# Machine-learning estimates for real and hypothetical materials

| formula | symmetry | method | density [g/cm³] |
|---|---|---|---|
| CsYS2 | R-3m, rhombohedral | ML-HSE06+D3 | 4.35 |
| MgGeBi2 | P4/nmm, tetragonal | ML-r²SCAN+rVV10 | 7.86 |
| CeCoAl | C2/m, monoclinic | ML-r2SCAN | 6.73 |
| MgVPt2 | Cmmm, orthorhombic | ML-r2SCAN | 12.8 |
| TaNb2Ga | Cmmm, orthorhombic | ML-r2SCAN | 10.5 |
| FeCu16Ni2Rh4 | Cm, monoclinic | ML-r2SCAN | 9.8 |
| CsNa2BS3 | Pmmn, orthorhombic | ML-r²SCAN+rVV10 | 2.73 |
| Fe3Si2Se10 | Pm-3n, cubic | ML-r2SCAN | 5.21 |
| Ru3Ni20B6 | Pmm2, orthorhombic | ML-r2SCAN | 9.03 |
| VMn2Fe6 | Fmmm, orthorhombic | ML-r2SCAN | 7.53 |
| Ge10H9Si2SO3 | P-1, triclinic | ML-r²SCAN+rVV10 | 3.14 |
| CaAgN | P4_2/mmc, tetragonal | ML-r²SCAN+rVV10 | 5.11 |